YTi<sub>2</sub>NbN<sub>4</sub> (space group P2/m, No. 10); ML-r2SCAN; L* (CIELAB colour) 83.7
Sc4PdPtCu2 (space group R-3m); ML-r2SCAN; L* (CIELAB colour) 70.6